Surrogate-model predictions

Ni₃S₂(011̄2) deposited on TbAs(100) by ML-predicted r2SCAN+rVV10 -> separation work 1.83 J m-2
Pt(100) deposited on ThOTe(001) by ML-predicted r2SCAN+rVV10 (remark: this method failed a lab check: work of separation) -> separation work 1.69 J m-2
Au(111) on top of scheelite-type LiYF₄(112) by ML-predicted r2SCAN+rVV10 (remark: this method failed a lab check: a work of adhesion's change between two substrates) -> ideal work of separation (W_sep) 0.38 J m-2
ScB₂(112̄0) deposited on Tc(0001) by ML-predicted r2SCAN+rVV10 -> separation work 4.73 J m-2
Fm-3m LaSb(100) on Pnma HfSi(210) by ML-predicted r2SCAN+rVV10 -> separation work 1.41 J m-2
P-3m1 NiTe2(0001) on C2/m TaTe2(20-1) by ML-predicted r2SCAN+rVV10 -> separation work 0.42 J m-2
Mo₂N(001) deposited on Re(0001) by ML-predicted r2SCAN+rVV10 -> separation work 4.23 J m-2
R-3 Pd20Te7(11-20) on Im-3m Li(110) by ML-predicted r2SCAN+rVV10 -> separation work 2.32 J m-2